Machine-learning estimates, not calculations

| compound | space group | system | functional | remark | result |
|---|---|---|---|---|---|
| diamond-cubic Ge | No. 227 | Y–In complex (Y_Ge–In_Ge) | ML-predicted hybrid DFT (HSE06) | shallow levels aren't counted | (2-/-) thermodynamic transition level above the valence band edge 0.53 eV |
| cuprite Cu2O | - | S–Fe complex (S_O–Fe_Cu) | surrogate hybrid DFT (HSE06) | shallow levels aren't counted | (0/+) thermodynamic transition level above the valence band edge 1.25 eV |
| cubic AlAs | - | Na–Cd complex (Na_Al–Cd_Al) | surrogate hybrid DFT (HSE06) | shallow levels aren't counted | (-/0) thermodynamic transition level above the valence band edge 0.17 eV |
| monoclinic HfO2 | No. 14 | Si–Al complex (Si_O–Al_Hf) | ML-hybrid DFT (HSE06) | - | E_bind ((Al_Hf–Si_O)^2- formed from Al_Hf^- + Si_O^-, > 0 is attractive) 0.94 eV |
| CuAu-type In0.5Ga0.5As | - | Li–vacancy complex (Li_i–Va_As), an ordered alloy | ML-estimated hybrid DFT (HSE06) | - | E_bind ((Va_As–Li_i)^2+ formed from Va_As^+ + Li_i^+, > 0 is attractive) -0.01 eV |
| low quartz (SiO2) | - | N–Li complex (N_O–Li_Si) | ML-predicted hybrid DFT (HSE06) | - | E_bind ((Li_Si–N_O)^2- formed from Li_Si^2- + N_O^0, > 0 is attractive) 1.39 eV |
| diamond cubic Si | - | N–Cu complex (N_i–Cu_i) | ML-predicted hybrid DFT (HSE06) | - | E_bind ((Cu_i–N_i)^0 formed from Cu_i^+ + N_i^-, > 0 is attractive) 1.48 eV |
| ZnGaInO4 | No. 10 | Zr–Na complex (Zr_Zn–Na_Zn), an ordered alloy | ML-predicted hybrid DFT (HSE06) | - | E_bind ((Na_Zn–Zr_Zn)^+ formed from Na_Zn^- + Zr_Zn^2+, > 0 is attractive) 0.82 eV |
| zinc-blende CdTe | - | P–Na complex (P_Te–Na_Cd) | ML-predicted hybrid DFT (HSE06) | - | E_bind ((Na_Cd–P_Te)^2- formed from Na_Cd^- + P_Te^-, > 0 is attractive) -0.15 eV |
| β-Ga2O3 | C2/m | P on Ga's site next to Zn on Ga's site | surrogate hybrid DFT (HSE06) | - | E_bind (Fermi level at the host's own trapped hole's level, > 0 is attractive) 0.01 eV |
| wurtzite ZnO | - | migration of the Br interstitial, 3+ charge state | ML-predicted DFT (r2SCAN) | - | migration barrier 0.96 eV |
| 4H-SiC | - | Si-vacancy-assisted migration of Si-site Ru, 4+ charge state | ML-predicted hybrid DFT (HSE06) | - | migration barrier 5.55 eV |
| hexagonal BN | - | W–Be complex (W_B–Be_B) | estimated hybrid DFT (HSE06) | shallow levels aren't counted | (-/0) thermodynamic transition level above the valence band edge 4.58 eV |
| LiTaO3 | R3c | Au migration by the interstitial mechanism, rhombohedral, charge +1 | ML-predicted DFT (r2SCAN) | - | migration barrier 1.43 eV |
| m-ZrO2 | - | vacancy–Ca complex (Va_Zr–Ca_Zr) | estimated hybrid DFT (HSE06) | shallow levels aren't counted | (4-/2-) thermodynamic transition level above the valence band edge 2.21 eV |
| ZnTe | F-43m | Re on Zn's site next to Si on Zn's site | ML-hybrid DFT (HSE06) | - | E_bind ((Re_Zn–Si_Zn)^2+ formed from Re_Zn^0 + Si_Zn^2+, > 0 is attractive) 0.16 eV |